Estimated by a model fitted to DFT

monoclinic ZrO2, complex of I in place of one O atom and interstitial Na
functional: surrogate HSE06
remark: shallow levels aren't counted
+5/+4 thermodynamic level (from VBM): 0.11 eV

zinc-blende ZnSe [F-43m], Re on Zn's site next to Y on Zn's site
functional: ML-HSE06
remark: shallow levels aren't counted
transition level for +2/+1 relative to the VBM: 1.36 eV

zircon (ZrSiO4), Mn on Si's site next to Na on Si's site
functional: ML-estimated HSE06
binding energy (positive if they attract) (between neutral defects): 1.36 eV

bulk hexagonal BN, carbon in place of one nitrogen atom next to a chlorine interstitial
functional: estimated HSE06
remark: shallow levels aren't counted
transition level for 0/-2 relative to the VBM: 5.05 eV

monoclinic HfO2, I_O–V_O pair [+1]
functional: ML-predicted r2SCAN
migration barrier: 3.41 eV

silicon, Cr at an interstitial site and the Mn_i defect side by side
functional: ML-HSE06
energy gain upon Cr_i(+1) + Mn_i(0) → Cr_i–Mn_i(+1): 0.94 eV

4H-carborundum [P6$_3$mc], carbon-site chlorine neighboring vanadium in an interstitial position
functional: ML-estimated hybrid DFT (HSE06)
E$_{bind}$ (positive = bound) for ($\mathrm{Cl_{C}}$–$\mathrm{vanadium_{i}}$)$^{•••••}$ formed from $\mathrm{Cl_{C}}^{•••}$ + $\mathrm{vanadium_{i}}^{••}$: -2.1 eV

Y2O3 [Ia-3], F migration by the interstitial mechanism, bixbyite, charge +1
functional: ML-HSE06
hopping barrier for long-range diffusion: 2.39 eV

hexagonal La2O3 [P-3m1], Sc on La's site next to Zn on La's site
functional: ML-estimated HSE06
complex binding energy for total charge 0: 0.26 eV

ZnTe [F-43m], Li at an interstitial site with P on the Te sublattice as its nearest neighbour
functional: ML-HSE06
binding energy (positive if they attract) (P_Te(-1) + Li_i(+1) → P_Te–Li_i(0)): 0.52 eV

zinc-blende InP, Ga substituting for P immediately neighbouring O at an interstitial site
functional: surrogate HSE06
binding energy when E_F lies at mid-gap: 0.44 eV

B4 ZnO, nearest-neighbor pair of a copper atom occupying a zinc site and a Br_O substitution
functional: ML-estimated HSE06
complex binding energy, Br_O(+1) + Cu_Zn(0) → Br_O–Cu_Zn(+1): 0.37 eV

wurtzite GaN, Ca at a site normally held by Ga as a nearest neighbour of Hf substituting for Ga
functional: ML-predicted HSE06
remark: shallow levels aren't counted
transition level above valence band (+1/0): 0.15 eV

HfZrO4 [Pc], Hf vacancy in the first coordination shell of the Zr monovacancy, an ordered alloy
functional: estimated HSE06
pair binding energy (v_Hf(-4) + v_Zr(-4) → v_Hf–v_Zr(-8)): -1.37 eV

zinc-blende GaSb, P interstitial [0]
functional: surrogate r2SCAN
activation energy for migration: 0.51 eV

β-Si3N4, Al_Si substitution paired with Nb substituting for Si
functional: ML-estimated HSE06
remark: shallow levels aren't counted
charge transition level (+1/0) below the conduction band minimum: 5.75 eV

alpha-quartz SiO2 [P3221], Zn_Si substitutional defect paired with Lu at a site normally held by Si at nearest-neighbour distance
functional: surrogate HSE06
binding energy (positive if they attract) (Lu_Si(0) + Zn_Si(0) → Lu_Si–Zn_Si(0)): 1.9 eV

α-Al2O3, Sr substituting for Al as a nearest neighbour of a vacant O site
functional: ML-HSE06
E_B (neutral): 5.14 eV

rutile TiO2 [P42/mnm], complex of Re replacing a Ti atom and a missing O atom
functional: surrogate HSE06
remark: shallow levels aren't counted
(+2/+1) level measured from the valence band maximum: 2.94 eV

α-SnO, nearest-neighbour configuration of one Ge atom in place of a host Sn atom and As on the O sublattice
functional: ML-HSE06
binding energy (Fermi level at the valence band's top): 0.43 eV

crystalline InGaZnO4, with Ga and Zn ordered in rows, Ca substituting for Ga and a single Cd atom replacing In side by side
functional: estimated HSE06
remark: shallow levels aren't counted
+1/0 ionization level above the VBM: 0.24 eV

β-Ga2O3 [C2/m], F_O substitutional defect immediately neighbouring Na at a site normally held by Ga
functional: ML-HSE06
remark: shallow levels aren't counted
E(+1/0) − E_VBM: 0.8 eV

Si2N2O [Cmc21], As on N's site next to Ga on Si's site
functional: ML-predicted HSE06
remark: shallow levels aren't counted
ε(+1/0) − E_V: 1.42 eV

α-quartz GeO2 [P3121], 1NN complex of Li occupying one Ge site with F substituting for O
functional: estimated HSE06
remark: shallow levels aren't counted
location of ε(-1/-2) above the valence band edge: 2.67 eV

BeO [P63mc], interstitially diffusing S, q = 0, wurtzite
functional: estimated HSE06
long-range migration barrier: 1.53 eV

wurtzite AlN, boron atom occupying an aluminum site paired with a lithium atom at an interstitial site
functional: ML-HSE06
Fermi-level-dependent binding energy at mid-gap: 0.49 eV

MoS2, H interstitial carrying total charge +1, bulk 2H
functional: ML-r2SCAN
rate-limiting migration barrier: 0.6 eV

hafnon, HfSiO4, Al on Si's site next to As on Hf's site
functional: ML-HSE06
remark: shallow levels aren't counted
E_C − ε(-2/-4): 1.03 eV

bixbyite In2O3 [Ia-3], vacancy left by a missing In atom in the first coordination shell of the Ca-on-In substitution
functional: ML-estimated HSE06
remark: shallow levels aren't counted
(-1/-4) level measured from the valence band maximum: 2.59 eV

zinc-blende GaAs [F-43m], Mg_Ga-F_i pair
functional: ML-predicted HSE06
fixed-charge binding energy for Mg_Ga(-1) + F_i(-1) → Mg_Ga–F_i(-2): 0.01 eV

rutile SnO2 [P42/mnm], Al_Sn-Si_Sn complex
functional: ML-estimated HSE06
binding energy (positive if they attract) (Al_Sn(0) + Si_Sn(0) → Al_Sn–Si_Sn(0)): 0.51 eV

rock-salt TaC, vacancy-mediated Mo_Ta (V_Ta partner)
functional: surrogate r2SCAN
rate-limiting migration barrier: 4.86 eV